## Fe(110) on LaInO3(001) (orthorhombic perovskite structure)
ML-r²SCAN+rVV10 with HSE06 band edges results
Schottky barrier height for electrons: 1.04 eV

## film of Cu3Au(111) on bismite-type Bi2O3(010)
ML-r²SCAN+rVV10 with HSE06 band edges results
Schottky barrier height for electrons: 1.33 eV

## Al3Sc(111) on ScN(001) (rock salt structure)
ML-r²SCAN+rVV10 with HSE06 band edges results
Schottky barrier height for electrons: -0.37 eV

## film of Pb(001) on rock salt-type MgO(110)
ML-r²SCAN+rVV10 with HSE06 band edges results
Schottky barrier height for electrons: 3.21 eV

## film of Ga(010) on HfO2(110) (polar orthorhombic hafnia type)
ML-r²SCAN+rVV10 with HSE06 band edges results
Schottky barrier height for electrons: 2.34 eV

## film of CuZn(110) on β-YF3-type YF3(010)
ML-r²SCAN+rVV10 with HSE06 band edges results
Schottky barrier height for electrons: 3.90 eV

## film of Cu(111) on rock salt-type SrO(110)
ML-r²SCAN+rVV10 with HSE06 band edges results
Schottky barrier height for electrons: 1.86 eV

## film of RuAl(110) on fluorite-type SrF2(110)
ML-r²SCAN+rVV10 with HSE06 band edges results
Schottky barrier height for electrons: 3.51 eV

## film of Ag(001) on orthorhombic perovskite-type YAlO3(100)
ML-r²SCAN+rVV10 with HSE06 band edges results
Schottky barrier height for electrons: 3.28 eV

## Pb(111) on SiO2(111) (α-cristobalite structure)
ML-r²SCAN+rVV10 with HSE06 band edges results
Schottky barrier height for electrons: 4.65 eV

## Pt(001) on Ta3N5(011) (pseudobrookite structure)
ML-r²SCAN+rVV10 with HSE06 band edges results
Schottky barrier height for electrons: 0.59 eV

## film of Cu(111) on ZrO2(111) (baddeleyite type)
ML-r²SCAN+rVV10 with HSE06 band edges results
Schottky barrier height for electrons: 1.37 eV

## film of Pt(001) on fluorite-type CaF2(110)
ML-r²SCAN+rVV10 with HSE06 band edges results
Schottky barrier height for electrons: 5.38 eV

## film of Pt3Sn(111) on X1 oxyorthosilicate-type La2SiO5(−101)
ML-r²SCAN+rVV10 with HSE06 band edges results
Schottky barrier height for electrons: 3.47 eV

## film of Ir(111) on fluorite-type PbF2(111)
ML-r²SCAN+rVV10 with HSE06 band edges results
Schottky barrier height for electrons: 2.92 eV

## film of K(110) on scheelite-type SrMoO4(001)
ML-r²SCAN+rVV10 with HSE06 band edges results
Schottky barrier height for electrons: 0.26 eV

## Be(0001) on MgO(001) (rock salt structure)
ML-r²SCAN+rVV10 with HSE06 band edges results
Schottky barrier height for electrons: 5.00 eV

## CuAu(101) on Y2Si2O7(110) (thortveitite structure)
ML-r²SCAN+rVV10 with HSE06 band edges results
Schottky barrier height for electrons: 2.89 eV

## film of Pt(001) on fluorite-type SrF2(111)
ML-r²SCAN+rVV10 with HSE06 band edges results
Schottky barrier height for electrons: 4.63 eV

## film of V(110) on In2O3(01−12) (corundum type)
ML-r²SCAN+rVV10 with HSE06 band edges results
Schottky barrier height for electrons: -0.67 eV

## film of W(110) on delafossite-type CuAlO2(01−12)
ML-r²SCAN+rVV10 with HSE06 band edges results
Schottky barrier height for electrons: 1.86 eV

## film of Ir(001) on trigonal boria-type B2O3(01−11)
ML-r²SCAN+rVV10 with HSE06 band edges results
Schottky barrier height for electrons: 4.08 eV

## Ti(0001) on CaWO4(001) (scheelite structure)
ML-r²SCAN+rVV10 with HSE06 band edges results
Schottky barrier height for electrons: 1.05 eV

## film of CuAu(101) on bixbyite-type Sc2O3(110)
ML-r²SCAN+rVV10 with HSE06 band edges results
Schottky barrier height for electrons: 2.69 eV

## film of Ta(110) on ilmenite-type MgTiO3(0001)
ML-r²SCAN+rVV10 with HSE06 band edges results
Schottky barrier height for electrons: 0.44 eV

## Ga(010) on CaZrO3(001) (orthorhombic perovskite structure)
ML-r²SCAN+rVV10 with HSE06 band edges results
Schottky barrier height for electrons: 1.61 eV

## Bi(0001) on CaSnO3(001) (orthorhombic perovskite structure)
ML-r²SCAN+rVV10 with HSE06 band edges results
Schottky barrier height for electrons: 0.85 eV

## film of Ga(010) on Al2O3(0001) (corundum type)
ML-r²SCAN+rVV10 with HSE06 band edges results
Schottky barrier height for electrons: 4.88 eV

## film of Ag(111) on GeO2(100) (rutile type)
ML-r²SCAN+rVV10 with HSE06 band edges results
Schottky barrier height for electrons: -0.31 eV

## film of Cd(0001) on Sr-terminated orthorhombic perovskite-type SrHfO3(010)
ML-r²SCAN+rVV10 with HSE06 band edges results
Schottky barrier height for electrons: 2.66 eV

## W(110) on TeO2(101) (paratellurite structure)
ML-r²SCAN+rVV10 with HSE06 band edges results
Schottky barrier height for electrons: 1.86 eV

## film of Cu(001) on wurtzite-type BeO(10−10)
ML-r²SCAN+rVV10 with HSE06 band edges results
Schottky barrier height for electrons: 5.17 eV